Estimated by a model fitted to DFT

ML-DFT (r2SCAN) predicts that migration of the Ta interstitial in β-Ga2O3 (q=+2) has a migration barrier of 1.16 eV.